Estimates for ideal, clean interfaces

estimated r²SCAN+rVV10 predicts that TbNiSb(110) (F4̄3m) deposited on Ta₂O₅(110) (C2/c) has an interfacial work of separation of 1.7 J/m^2. estimated r²SCAN+rVV10 gives NdB₆(111) (Pm3̄m) deposited on ScAl₃N₄(010) (Cm) [wurtzite (11-20)] (remark: this method failed a lab check: work of separation) an interfacial work of separation of 1.8 J/m^2. estimated r²SCAN+rVV10 gives TaGe₂(101̄0) (P6₂22) deposited on Ca₃BiN(110) (Pm3̄m) (remark: this method failed a lab check: work of separation) an interfacial work of separation of 2.4 J/m^2. estimated r²SCAN+rVV10 gives TiAl-terminated antiperovskite-structured Ti₃AlC(111) with a Sr(111) overlayer (remark: this method has passed no lab check, and failed one on pairs that react) an interfacial work of separation of 1.7 J/m^2. estimated r²SCAN+rVV10 gives Ti(101̄1) (P6₃/mmc) deposited on NdZn(110) (Pm3̄m) an interfacial work of separation of 2.9 J/m^2. estimated r²SCAN+rVV10 predicts that Au(110) (Fm3̄m) deposited on InVO₄(010) (Cmcm) (remark: this method failed a lab check: work of separation) has an interfacial work of separation of 0.8 J/m^2. estimated r²SCAN+rVV10 gives ScSi(010) (Cmcm) deposited on YZn(110) (Pm3̄m) an interfacial work of separation of 2.1 J/m^2. estimated r²SCAN+rVV10 gives Rh(100) (Fm3̄m) deposited on NaMgF₃(010) (Pnma) (remark: this method failed a lab check: work of separation) an interfacial work of separation of 0.8 J/m^2. estimated r²SCAN+rVV10 gives Sr(111) on NiSi(111) (MnP structure) (remark: this method has passed no lab check, and failed one on pairs that react) an interfacial work of separation of 2 J/m^2. estimated r²SCAN+rVV10 gives LuIr₂(100) (Fd3̄m) deposited on Cs₂ZrCl₆(100) (Fm3̄m) (remark: this method failed a lab check: work of separation) an interfacial work of separation of 0.5 J/m^2. estimated r²SCAN+rVV10 gives Ta₂Se(001) (P4/nmm) deposited on NbRh₃(100) (Pm3̄m) an interfacial work of separation of 1.7 J/m^2. estimated r²SCAN+rVV10 predicts that Rh(110) (Fm3̄m) deposited on MgPd(100) (Pm3̄m) has an interfacial work of separation of 3.3 J/m^2. estimated r²SCAN+rVV10 predicts that RuSb₂(110) (Pnnm) deposited on ScAl₃C₃(0001) (P6₃/mmc) has an interfacial work of separation of 1.8 J/m^2. estimated r²SCAN+rVV10 gives LaPt₂(110) (Fd3̄m) deposited on TiB(101) (Pnma) an interfacial work of separation of 3.7 J/m^2. estimated r²SCAN+rVV10 gives ScAl₃(100) (Pm3̄m) deposited on Cs₂HgO₂(001) (I4/mmm) (remark: this method failed a lab check: work of separation) an interfacial work of separation of 0.5 J/m^2. estimated r²SCAN+rVV10 gives MoO₂(100) (P4₂/mnm) deposited on TbHg(110) (Pm3̄m) an interfacial work of separation of 2.7 J/m^2. estimated r²SCAN+rVV10 predicts that Nb₃S₄(101̄0) (P6₃/m) deposited on YMg(110) (Pm3̄m) has an interfacial work of separation of 2.2 J/m^2. estimated r²SCAN+rVV10 gives PtGe(101) (Pnma) deposited on ZnF₂(110) (P4₂/mnm) (remark: this method failed a lab check: work of separation) an interfacial work of separation of 0.7 J/m^2. estimated r²SCAN+rVV10 gives Ta₂Si(211) (I4/mcm) deposited on Ba₃SnO(111) (Pm3̄m) an interfacial work of separation of 2 J/m^2. estimated r²SCAN+rVV10 gives Cd(0001) on TiO2-ended SrTiO3(001) (cubic perovskite structure) (remark: this method failed a lab check: a work of adhesion's change between two substrates) an interfacial work of separation of 0.7 J/m^2. estimated r²SCAN+rVV10 predicts that NiTe₂(0001) (P3̄m1) deposited on Ho(0001) (P6₃/mmc) has an interfacial work of separation of 2.5 J/m^2. estimated r²SCAN+rVV10 gives Ru(101̄1) (P6₃/mmc) deposited on Li₃P(0001) (P6₃/mmc) (remark: this method failed a lab check: work of separation) an interfacial work of separation of 2 J/m^2. estimated r²SCAN+rVV10 gives Zr₃AlN(001) (Cmcm) deposited on Os(101̄0) (P6₃/mmc) an interfacial work of separation of 4.6 J/m^2. estimated r²SCAN+rVV10 predicts that Pt(001) on MoC(10−11) (tungsten carbide structure) (remark: this method has passed no lab check, and failed one on pairs that react) has an interfacial work of separation of 4.9 J/m^2. estimated r²SCAN+rVV10 predicts that Rh₂O₃(010) (Pbcn) deposited on LaAlO₃(112̄0) (R3̄c) has an interfacial work of separation of 3.3 J/m^2. estimated r²SCAN+rVV10 predicts that Cr₂AlC(0001) (P6₃/mmc) deposited on CuI(110) (F4̄3m) (remark: this method failed a lab check: work of separation) has an interfacial work of separation of 1.7 J/m^2. estimated r²SCAN+rVV10 predicts that Pnnm CrB4(101) on P-421c Pd4Se(100) has an interfacial work of separation of 3.7 J/m^2. estimated r²SCAN+rVV10 gives Ta₃B₂(100) (P4/mbm) deposited on Re(101̄1) (P6₃/mmc) an interfacial work of separation of 5.8 J/m^2. estimated r²SCAN+rVV10 predicts that InGaN₂(100) (Pmc2₁) [wurtzite (11-20)] deposited on Cu₂O(111) (Pn3̄m) has an interfacial work of separation of 1.6 J/m^2. estimated r²SCAN+rVV10 predicts that Na₂HgO₂(001) (I4/mmm) deposited on SrN₂O₆(100) (Pa3̄) has an interfacial work of separation of 0.3 J/m^2. estimated r²SCAN+rVV10 gives R-3m LiPb(01-12) on Pnma ThS2(011) (remark: this method failed a lab check: work of separation) an interfacial work of separation of 0.7 J/m^2.